At the ML-r²SCAN+rVV10 shifted to the HSE06 gap level, BrI$_2$ (C2) shows a direct absorption edge (α = 1 μm⁻¹) of 2.20 eV. According to ML-r²SCAN+rVV10 shifted to the HSE06 gap, C$_{14}$H$_9$ClO$_2$ (P2$_1$) has a direct absorption edge (α = 1 μm⁻¹) of 3.35 eV. According to ML-r²SCAN shifted to the HSE06 gap, La$_2$O$_7$Sn$_2$ (C2/m) has a direct absorption edge (α = 1 μm⁻¹) of 4.80 eV. According to ML-r²SCAN shifted to the HSE06 gap, NNbO$_3$Sr$_2$ (Immm) has a direct absorption edge (α = 1 μm⁻¹) of 1.47 eV. At the ML-r²SCAN shifted to the HSE06 gap level, Cs3ZrF7 (Cm) shows a direct absorption edge (α = 1 μm⁻¹) of 8.27 eV. At the ML-r²SCAN shifted to the HSE06 gap level, BaH$_6$Ra$_2$ (Immm) shows a direct absorption edge (α = 1 μm⁻¹) of 3.30 eV. At the ML-r²SCAN shifted to the HSE06 gap level, C$_4$Cs$_2$N$_4$PtS$_2$ (C2/c) shows a direct absorption edge (α = 1 μm⁻¹) of 3.58 eV. According to ML-r²SCAN shifted to the HSE06 gap, Li5RuO6 (C2/m) has a direct absorption edge (α = 1 μm⁻¹) of 1.29 eV. According to ML-r²SCAN shifted to the HSE06 gap, Mo$_3$O$_{12}$Sc$_2$ (Pbcn) has a direct absorption edge (α = 1 μm⁻¹) of 5.31 eV. At the ML-r²SCAN shifted to the HSE06 gap level, Ga2GeO4 (P21/m) shows a direct absorption edge (α = 1 μm⁻¹) of 4.03 eV. According to ML-r²SCAN shifted to the HSE06 gap, LaMoN$_3$ (C2/c) has a direct absorption edge (α = 1 μm⁻¹) of 3.19 eV. According to ML-r²SCAN shifted to the HSE06 gap, Ca$_3$O$_5$Ru (P$\bar{1}$) has a direct absorption edge (α = 1 μm⁻¹) of 1.82 eV. At the ML-r²SCAN shifted to the HSE06 gap level, Mo$_3$O$_9$Y$_2$ (P6$_3$/m) shows a direct absorption edge (α = 1 μm⁻¹) of 1.87 eV. According to ML-r²SCAN shifted to the HSE06 gap, RbYb(NH2)4 (C2/c) has a direct absorption edge (α = 1 μm⁻¹) of 3.89 eV. According to ML-r²SCAN+rVV10 shifted to the HSE06 gap, As$_2$S$_6$Zr (Fdd2) has a direct absorption edge (α = 1 μm⁻¹) of 2.81 eV. According to ML-r²SCAN shifted to the HSE06 gap, Li2CuSb (F-43m) has a direct absorption edge (α = 1 μm⁻¹) of 1.72 eV.